Compound; Symmetry; Method; Remark; Result
TiNb2Rh9; P4/mmm, #123; ML-DFT (r2SCAN); -; ħω_p (r²SCAN) 5.43 eV
hexagonal MoS2(0001)/SrZnO2(001) heterojunction, fit 2; -; ML-r²SCAN+rVV10 with HSE06 band edges; -; band offset VBM(MoS2) − VBM(SrZnO2) 0.84 eV
MnCr(PO4)2; P1, #1; ML-r²SCAN+U; -; B0 137 GPa
interface of AlAsSb (Sb content 43.75%) with InAlAs (In content 18.75%), pseudomorphic on In0.6875Al0.3125P(110); -; ML-HSE06+SOC; this method failed a lab check; band offset VBM(AlAs0.5625Sb0.4375) − VBM(In0.1875Al0.8125As) 0.52 eV
Mg2ZnMoO6; R3; ML-DFT (r2SCAN); -; effective mass of electrons 2.59 m_e
interface of Si0.71875Ge0.21875Sn0.0625 with SiSn (Sn content 6.25%), pseudomorphic on Ge(110); -; ML-HSE06+SOC; this method failed a lab check; band offset CBM(Si0.9375Sn0.0625) − CBM(Si0.71875Ge0.21875Sn0.0625) -0.14 eV
(01-12)-oriented Ti6Tc7Mg surface; R-3, #148; ML-DFT (r2SCAN); -; electron work function 4.01 eV
NbV2Si; P42/mmc, #131; ML-DFT-PBEsol; -; predicted band gap Eg 0.00 eV